A machine-learned model estimated all of the following values to approximate the stated functional; they are not calculations or measurements. Some random noise has been added.

Applied to SiGe containing N at a site normally held by Ge and H at an interstitial site as nearest neighbours, ML-predicted HSE06 gives the binding energy (separated minus paired, all defects neutral) as 2.5 eV.
As for Au(111) deposited over 8.6 S atoms per square nanometre on rock salt-type KCl(001) (remark: this method failed a lab check: a work of adhesion's change between two substrates), the work of separation with ML-predicted r2SCAN+rVV10 comes out at about 0.47 J/m2.
The predicted pairwise binding energy for Ru on the Ga sublattice and a single Ga vacancy in adjacent positions in the InGaAs2 lattice (remark: all defects neutral), using ML-predicted HSE06, is about 0.35 eV.
We consider an interface holding F at a coverage of 0.57 ML between CuAu(101) and tetragonal zirconia-type HfO2(101) (remark: not checked against measurements), for which the ML-predicted r2SCAN work of separation is 1.17 J/m².
This section concerns the Sb(0001)/Re-ended ReB2(0001) (rhenium diboride structure) interface with 12.9 atoms/nm² of Ti (remark: this method has passed no lab check, and failed one on pairs that react), whose work of separation after relaxation in ML-predicted r2SCAN+rVV10 is about 2.4 J/m².
The short answer is that the ML-predicted HSE06 pair binding strength (energy by which the neutral pair lies below its separate neutral constituents) for interstitial Ru directly beside an extra C atom between lattice sites in Cu2O is 2.9 eV.
Question: For an overlayer of Tl(0001) on W2C(101) (ζ-Fe2N structure) with 12.5 atoms/nm² of B at the buried interface (remark: not checked against measurements), what is the work of separation in ML-predicted r2SCAN? Answer: 0.7 J/m2.
According to ML-predicted r2SCAN, the interfacial segregation energy (energy at the preferred interface site, taking the semiconductor interior as zero) for an interstitial O atom at the Ge(001) face beneath a layer of amorphous SiO2 (remark: an idealized interface; a learned potential made the glass) equals -0.4 eV.
According to ML-predicted r2SCAN+rVV10, the film-substrate work of separation (including relaxation, with the impurity remaining on the surface where it is more stable) for V(110) on paratellurite-type TeO2(101) with 5.8 atoms of Mn per square nanometre where the two meet (remark: this method failed a lab check: a work of adhesion's change between two substrates) equals 4.23 J/m².
Entry for the B interstitial and an extra Au atom between lattice sites side by side in Ge: ML-predicted HSE06 defect-pair binding energy (all species neutral, positive for attraction) = 1.4 eV.
System: the nearest-neighbour pair of one Nb atom in place of a host Zn atom and the F-on-S substitution in ZnS; functional: ML-predicted HSE06; neutral complex binding energy: about 1.0 eV.
For a substitutional Sb atom at an interface site in the amorphous Sc0.9Si0.1O1.55/Ge(001) stack (remark: an idealized interface; a learned potential made the glass), the interfacial dopant segregation energy at the ML-predicted r2SCAN level of theory is -0.38 eV.
Result for Zn on a host lattice site at the interface of Si(111) with an overlayer of Sn (white tin) (remark: an idealized interface), ML-predicted r2SCAN level, segregation energy (best interface site versus semiconductor bulk, negative values favour pile-up): -1.1 eV.
With exchange and correlation described by ML-predicted HSE06, the interstitial trapping energy (energy before capture minus energy after, neutral charge states throughout) for the complex formed when an extra Ag atom between lattice sites joins a vacant site bordered by four N in substitutional positions in germanium is 2.4 eV.
With exchange and correlation described by ML-predicted HSE06, the association energy (energy released on pairing, with all species neutral) for the 1NN complex of an interstitial Hf atom with the P-on-Al substitution in LaAlO3 (R-3c) is 2.3 eV.
Within the ML-predicted r2SCAN approximation, the segregation energy (best interface site versus semiconductor bulk, negative values favour pile-up) for substitutional Te on the Si site at the plane of contact between PtGe and Si(001) (remark: an idealized interface) takes the value -1.78 eV.
The ML-predicted HSE06 binding energy (cost of moving the two defects far apart, all species neutral) for the Li-on-Ti substitution in the first coordination shell of F on the O sublattice in anatase TiO2 is 4.5 eV.
Evaluating the interfacial work of separation for a layer of TiN(001) on a substrate of fluorite-type NiSi2(110) with 1.2e15 atoms/cm² of B sandwiched between them (remark: not checked against measurements) with ML-predicted r2SCAN gives 0.8 J/m2.
